Estimated by a model fitted to DFT

| Crystal | Space group | Case | Theory | Result |
|---|---|---|---|---|
| wurtzite AlN | P63mc | Fe on Al's site next to Ga on Al's site | ML-hybrid DFT (HSE06) | association energy for (Fe_Al–Ga_Al)⁺ formed from Fe_Al⁺ + Ga_Al⁰ (energy cost of separating the pair) 0 eV |
| zincblende InP | - | Lu_In–Kᵢ complex | estimated hybrid DFT (HSE06) | association energy for neutral pair from neutral constituents (energy cost of separating the pair) 0.06 eV |
| zinc-blende CdTe | F-43m | Ag on Cd's site next to interstitial Li | estimated hybrid DFT (HSE06) | association energy for (Ag_Cd–Liᵢ)⁰ formed from Ag_Cd⁻ + Liᵢ⁺ (energy cost of separating the pair) 0.46 eV |
| wurtzite ZnO | - | Re_Zn–Kᵢ complex | ML-hybrid DFT (HSE06) | association energy for Fermi level in the middle of the gap (energy cost of separating the pair) -0.94 eV |
| 2H-MoS2 | P63/mmc | interstitial Be next to interstitial F | ML-hybrid DFT (HSE06) | association energy for (Beᵢ–Fᵢ)⁰ formed from Beᵢ⁺ + Fᵢ⁻ (energy cost of separating the pair) 0.72 eV |
| ZrSiO4 | I41/amd | Ge on Zr's site next to a vacancy of Si | ML-estimated hybrid DFT (HSE06) | association energy for neutral pair from neutral constituents (energy cost of separating the pair) 0.7 eV |
| monoclinic ZrO2 | P21/c | La on Zr's site next to interstitial Be | surrogate hybrid DFT (HSE06) | association energy for neutral pair from neutral constituents (energy cost of separating the pair) 3.62 eV |
| monoclinic HfO₂ | - | Nb_Hf–Beᵢ complex | ML-predicted hybrid DFT (HSE06) | association energy for (Nb_Hf–Beᵢ)⁺ formed from Nb_Hf⁻ + Beᵢ²⁺ (energy cost of separating the pair) 1.1 eV |
| HfZrO4 | Pc | C on O's site next to W on Zr's site, an ordered alloy | ML-predicted hybrid DFT (HSE06) | association energy for neutral pair from neutral constituents (energy cost of separating the pair) 3.59 eV |
| alpha-quartz SiO₂ | P3₂21 | Kᵢ–Liᵢ complex | ML-predicted hybrid DFT (HSE06) | association energy for neutral pair from neutral constituents (energy cost of separating the pair) 3.83 eV |
| hexagonal BN | - | Sb_B–Crᵢ complex | surrogate hybrid DFT (HSE06) | association energy for neutral pair from neutral constituents (energy cost of separating the pair) 2.53 eV |
| wurtzite GaN | - | As_Ga–Naᵢ complex | ML-hybrid DFT (HSE06) | association energy for Fermi level in the middle of the gap (energy cost of separating the pair) -0.95 eV |
| rhombohedral LaAlO₃ | R-3c | Va_La–Feᵢ complex | ML-estimated hybrid DFT (HSE06) | association energy for (Va_La–Feᵢ)³⁻ formed from Va_La³⁻ + Feᵢ⁰ (energy cost of separating the pair) 0.88 eV |
| sphalerite ZnSe | - | P_Se–Re_Zn complex | ML-estimated hybrid DFT (HSE06) | association energy for Fermi level at the valence band maximum (energy cost of separating the pair) 0.79 eV |
| HfSiO4 | I41/amd | Be on Hf's site next to Zr on Si's site | ML-predicted hybrid DFT (HSE06) | association energy for (Be_Hf–Zr_Si)²⁻ formed from Be_Hf²⁻ + Zr_Si⁰ (energy cost of separating the pair) 0.84 eV |
| zincblende SiGe | F-43m | B_Si–O_Ge complex, an ordered alloy | ML-predicted hybrid DFT (HSE06) | association energy for (B_Si–O_Ge)⁺ formed from B_Si⁻ + O_Ge²⁺ (energy cost of separating the pair) 1.06 eV |